Learned estimates of DFT results for real and hypothetical materials (not first-principles results):

La5MgAg4 (P4/mmm); ML-r2SCAN; bulk modulus B 48.0 GPa
Cs2KMnF6 (I4/mmm); ML-r2SCAN+U; bulk modulus B 37.6 GPa